Properties predicted by machine learning for materials that may not exist (not calculations).

ML-r2SCAN+rVV10 run on Zr₂La₂O₅Te₂ in I4/mmm finished: average phonon frequency ⟨ω⟩ = 256 1/cm
ML-DFT (r2SCAN) run on HgYRbO₃ in P3 finished: average phonon frequency ⟨ω⟩ = 242 1/cm
ML-DFT (r2SCAN) run on TiZrSr₂Ge₂O₁₀ in P1̄ finished: average phonon frequency ⟨ω⟩ = 364 1/cm
ML-DFT (r2SCAN) run on CoReNb in P6̄m2 finished: average phonon frequency ⟨ω⟩ = 173 1/cm
ML-r2SCAN+rVV10 run on CdTe in P4₃2₁2 finished: average phonon frequency ⟨ω⟩ = 95 1/cm
ML-r2SCAN+rVV10 run on TaFeS₅ in P2₁/m finished: average phonon frequency ⟨ω⟩ = 235 1/cm
ML-r2SCAN+rVV10 run on ZrO₇N₂ in C2/c finished: average phonon frequency ⟨ω⟩ = 555 1/cm
ML-r2SCAN+rVV10 run on CoNbTe5 in P21/m finished: average phonon frequency ⟨ω⟩ = 129 1/cm
ML-r2SCAN+rVV10 run on Mn₃Rb₂S₄ in Ibam finished: average phonon frequency ⟨ω⟩ = 174 1/cm
ML-DFT (r2SCAN) run on Ti₄HfSe₈ in R3̄m finished: average phonon frequency ⟨ω⟩ = 159 1/cm
ML-r2SCAN+rVV10 run on Be₁₅Li₄K₈SbAs₁₃ in Cc finished: average phonon frequency ⟨ω⟩ = 277 1/cm
ML-r2SCAN+rVV10 run on CdLi₂GeTe₂Se₂ in C2 finished: average phonon frequency ⟨ω⟩ = 166 1/cm
ML-DFT (r2SCAN) run on AlTaRuGa in F4̄3m finished: average phonon frequency ⟨ω⟩ = 186 1/cm
ML-DFT (r2SCAN) run on ScTa₂ in P4₂/mnm finished: average phonon frequency ⟨ω⟩ = 144 1/cm
ML-DFT (r2SCAN) run on Hg₅Cu₂Be₃Se₁₀ in P4̄m2 finished: average phonon frequency ⟨ω⟩ = 165 1/cm
ML-DFT (r2SCAN) run on V₃NbTiTa₃ in Pmma finished: average phonon frequency ⟨ω⟩ = 162 1/cm
ML-DFT (r2SCAN) run on IrBaGe₃ in I4mm finished: average phonon frequency ⟨ω⟩ = 132 1/cm
ML-DFT (r2SCAN) run on AuGd₃O₆ in P1̄ finished: average phonon frequency ⟨ω⟩ = 301 1/cm
ML-r2SCAN+rVV10 run on HfScAgSe₄ in Imma finished: average phonon frequency ⟨ω⟩ = 141 1/cm
ML-DFT (r2SCAN) run on ZnSiAsP in I2₁2₁2₁ finished: average phonon frequency ⟨ω⟩ = 250 1/cm
ML-DFT (r2SCAN) run on Pd₃NpS₄ in Pm3̄n finished: average phonon frequency ⟨ω⟩ = 196 1/cm
ML-r2SCAN+rVV10 run on Sn₅Ga₅Sr₄Ba₆N₅ in P2₁/m finished: average phonon frequency ⟨ω⟩ = 165 1/cm
ML-DFT (r2SCAN) run on InAl₇Na₈O₁₆ in Ia3̄d finished: average phonon frequency ⟨ω⟩ = 391 1/cm
ML-DFT (r2SCAN) run on BeZrLa₂Ba₄S₁₂ in Cc finished: average phonon frequency ⟨ω⟩ = 185 1/cm
ML-r2SCAN+rVV10 run on SnTe₂ in I4̄2d finished: average phonon frequency ⟨ω⟩ = 100 1/cm
ML-r2SCAN+rVV10 run on PbSr₃S₄ in I4/mmm finished: average phonon frequency ⟨ω⟩ = 147 1/cm
ML-r2SCAN+rVV10 run on CdGeAsP in R3m finished: average phonon frequency ⟨ω⟩ = 183 1/cm
ML-DFT (r2SCAN) run on Sn₂Ga₄S₉ in C2/m finished: average phonon frequency ⟨ω⟩ = 205 1/cm
ML-DFT (r2SCAN) run on Cu₂Ba₅O₈ in I4/mmm finished: average phonon frequency ⟨ω⟩ = 250 1/cm
ML-DFT (r2SCAN) run on In₄O₅ in P4₂/nmc finished: average phonon frequency ⟨ω⟩ = 285 1/cm
ML-DFT (r2SCAN) run on CdSnAsP in I212121 finished: average phonon frequency ⟨ω⟩ = 169 1/cm
ML-DFT (r2SCAN) run on Hg₂K₂O₃ in P2₁/c finished: average phonon frequency ⟨ω⟩ = 209 1/cm